{"compound": "ScVGe", "space_group": "Amm2", "method": "ML-DFT (r2SCAN)", "elastic modulus c12 [GPa]": 84}
{"compound": "SmCo3B2", "space_group": "P6/mmm", "method": "ML-DFT (r2SCAN)", "elastic modulus c12 [GPa]": 103}